Surrogate-model predictions

[surrogate r2SCAN+rVV10] Cr(110) on a CeO2(111) substrate (remark: this method failed a lab check: a work of adhesion's change between two substrates): reversible work per unit area to separate the interface into two free surfaces = 2.81 J m-2
[surrogate r2SCAN+rVV10] P41212 Ti5Si4(001) on top of Fm-3m ThGe(100): work per unit area to separate the interface into two free surfaces = 2.22 J m-2
[surrogate r2SCAN+rVV10] Fm-3m Na2Se(111) on top of F-43m ZnTe(110): work per unit area to separate the interface into two free surfaces = 0.22 J m-2
[surrogate r2SCAN+rVV10] Pnma Cr3C2(001) on P4/mmm MnPt(110): work per unit area to separate the interface into two free surfaces = 4.23 J m-2
[surrogate r2SCAN+rVV10] Fd-3m PrMg2(100) on Fm-3m LiH(100) (remark: this method failed a lab check: work of separation): work per unit area to separate the interface into two free surfaces = 0.71 J m-2
[surrogate r2SCAN+rVV10] P63/mmc La(0001) on top of Fm-3m Pt(111): work per unit area to separate the interface into two free surfaces = 4.58 J m-2
[surrogate r2SCAN+rVV10] Cmcm Ta3N5(001) on top of Fm-3m CaS(100): work per unit area to separate the interface into two free surfaces = 1.12 J m-2
[surrogate r2SCAN+rVV10] P6/mmm NbAu2(10-11) on top of Fm-3m Cu(111): work per unit area to separate the interface into two free surfaces = 3.16 J m-2
[surrogate r2SCAN+rVV10] Fm-3m HfB12(110) on Pm-3m AuZn(110): work per unit area to separate the interface into two free surfaces = 2.89 J m-2
[surrogate r2SCAN+rVV10] P63/mmc Tm(0001) on top of P6422 TaSi2(0001): work per unit area to separate the interface into two free surfaces = 3.55 J m-2
[surrogate r2SCAN+rVV10] Fm-3m Co2MnAl(111) on top of P21/m NbSe3(10-1): work per unit area to separate the interface into two free surfaces = 2.05 J m-2
[surrogate r2SCAN+rVV10] P63/mmc K3As(0001) on P63/mmc MoSe2(0001): work per unit area to separate the interface into two free surfaces = 0.42 J m-2
[surrogate r2SCAN+rVV10] I4/mmm Y2BiO2(001) on I-42d ZnGeP2(110) (remark: this method failed a lab check: work of separation): work per unit area to separate the interface into two free surfaces = 2.38 J m-2
[surrogate r2SCAN+rVV10] P-4m2 AlGaAs2(100) [zincblende (110)] on Pnma Sb2Se3(100): work per unit area to separate the interface into two free surfaces = 0.46 J m-2
[surrogate r2SCAN+rVV10] Pm-3n Nb3Ge(100) on top of Fm-3m AgBr(100) (remark: this method failed a lab check: work of separation): work per unit area to separate the interface into two free surfaces = 1.94 J m-2
[surrogate r2SCAN+rVV10] I4/mmm Mn3Ga(001) on top of P-6m2 GaSe(0001) (remark: this method failed a lab check: work of separation): work per unit area to separate the interface into two free surfaces = 0.94 J m-2
[surrogate r2SCAN+rVV10] Ag(111) on a NbSi2(11−21) substrate (remark: this method has passed no lab check, and failed one on pairs that react): reversible work per unit area to separate the interface into two free surfaces = 2.21 J m-2
[surrogate r2SCAN+rVV10] Fm-3m ZrC(100) on top of P2/c ScTaO4(110) (remark: this method failed a lab check: work of separation): work per unit area to separate the interface into two free surfaces = 1.37 J m-2
[surrogate r2SCAN+rVV10] Pm-3m ZrRu(110) on top of I4/mmm VNi3(101): work per unit area to separate the interface into two free surfaces = 4.54 J m-2
[surrogate r2SCAN+rVV10] P4/mbm Nb3B2(111) on top of P42/mnm TiO2(101) (remark: this method failed a lab check: work of separation): work per unit area to separate the interface into two free surfaces = 3.15 J m-2
[surrogate r2SCAN+rVV10] I4/m Ti5Se4(110) on top of P-421m BaS3(001) (remark: this method failed a lab check: work of separation): work per unit area to separate the interface into two free surfaces = 1.24 J m-2
[surrogate r2SCAN+rVV10] Cmcm ZrSi2(001) on top of I4/mmm MoSi2(001): work per unit area to separate the interface into two free surfaces = 2.56 J m-2
[surrogate r2SCAN+rVV10] Pnma Li3PO4(100) on R-3m NaRhO2(10-14): work per unit area to separate the interface into two free surfaces = 0.88 J m-2
[surrogate r2SCAN+rVV10] Ca(111) on a rutile-structured SiO2(110) substrate (remark: this method failed a lab check: a work of adhesion's change between two substrates): reversible work per unit area to separate the interface into two free surfaces = 1.64 J m-2